Calculated results with some random noise added

formula; space group; case; method; remark; result
monoclinic zirconia; -; C_{O}–Hf_{Zr} center; approximate HSE06; C_O–Hf_Zr(+6) may not be converged; transition level above valence band (+6/+4) 2.53 eV
rutile TiO2; P42/mnm; O vacancy; approximate HSE06; sensitive to the host's soft mode; transition level below conduction band (+2/+1) 0.85 eV
silicon; -; Sn_{Si}–V_{Si} center; approximate HSE06; -; transition level below conduction band (0/-1) 0.16 eV
gallium nitride; -; V_{Ga}-mediated Y_{Ga} diffusion, charge state -3; approximate r²SCAN; -; migration barrier (within the (0 0 1) plane) 2.6 eV
gallium phosphide; -; Zn_{Ga}–V_{Ga} center; approximate HSE06; "the host may rearrange around Zn_Ga–v_Ga(-2); Zn_Ga–v_Ga can rearrange into a lower defect"; transition level above valence band (-2/-3) 0.52 eV
hexagonal boron nitride; -; Al_{B}–C_{B} center; approximate HSE06; -; binding energy (positive if they attract) (Fermi level at the valence band's top) 0.56 eV
monoclinic IGZO; P2/m; Si_{Ga}–O_{i} center, alloy with ordered site occupancy; approximate HSE06; -; binding energy (positive if they attract) (Si_Ga(+1) + O_i(0) → Si_Ga–O_i(+1)) 0.22 eV
zinc-blende GaAs; F-43m; N on As's site next to O on As's site; approximate HSE06; -; binding energy (positive if they attract) (Fermi level at the valence band's top) 0.12 eV
zinc-blende GeSi; -; B_{Ge}–O_{i} center, alloy with ordered site occupancy; approximate HSE06; -; binding energy (positive if they attract) (between neutral defects) 0.78 eV
4H-SiC; P63mc; Cl on C's site next to Sc on Si's site; approximate HSE06; -; transition level above valence band (-1/-2) 3.05 eV
gallium antimonide; -; Ga_{Sb}–Si_{Sb} center; approximate HSE06; Ga_Sb(0) may not be converged; binding energy (positive if they attract) (between neutral defects) -0.48 eV
sapphire (alumina); -; F_{O}–N_{O} center; approximate HSE06; -; transition level above valence band (0/-2) 7.77 eV
bulk 2H-molybdenum disulfide; P63/mmc; interstitial Cl diffusion, charge state -1; approximate r²SCAN; r2SCAN's barrier changed by -0.26 eV from the smaller supercell to the larger, so it may not be converged in the cell's size; migration barrier (within the (0 0 1) plane) 1.28 eV
rutile GeO2; P42/mnm; vacancy of Ge next to interstitial H; approximate HSE06; "the host may rearrange around v_Ge–H_i(+1); v_Ge–H_i can rearrange into a lower defect; v_Ge(0) can rearrange into a lower defect; the host may rearrange around v_Ge(0); v_Ge can rearrange into a lower defect"; binding energy (positive if they attract) (v_Ge(0) + H_i(+1) → v_Ge–H_i(+1)) 1.98 eV
β-silicon nitride; -; point defect V_{N}; approximate HSE06; -; transition level above valence band (+3/+1) 0.19 eV
aluminum nitride; -; C_{N}–Ti_{Al} center; approximate HSE06; -; binding energy (positive if they attract) (C_N(-1) + Ti_Al(0) → C_N–Ti_Al(-1)) -0.05 eV